Surrogate-model predictions

- monoclinic HfO$_{2}$ (#14), Sc at the Hf position adjacent to Si at the Hf position (Sc$_{Hf}$–Si$_{Hf}$): ML-estimated HSE06 hybrid DFT (remark: shallow levels aren't counted) transition level below conduction band (-2/-3) 0.44 eV